Estimates for ideal, clean interfaces

When a film of Nb (110) (Im-3m) on LaS (100) (Fm-3m) is calculated with ML-predicted r2SCAN+rVV10, the work of separation is 1.9 J/m².